Surrogate-model predictions

Formula & Space group & System & Method & Remark & Result \\
\hline
4H-SiC & - & (Mg$_{Si}$ + Cu$_{i}$) complex & estimated hybrid DFT (HSE06) & shallow levels aren't counted & (0/1-) acceptor level above the valence band 0.77 eV \\
HfO2 & Pca21 & Re on Hf's site next to interstitial H & surrogate hybrid DFT (HSE06) & - & binding energy (Re$_{Hf}$ (q = +1) + H$_{i}$ (q = +1) -> (Re$_{Hf}$–H$_{i}$) (q = +2), positive if bound) -0.05 eV \\
cubic In$_{2}$O$_{3}$ & Ia$\bar{3}$, no. 206 & P hopping between interstitial positions, bixbyite, 1- charge state & surrogate hybrid DFT (HSE06) & - & migration barrier 1.62 eV \\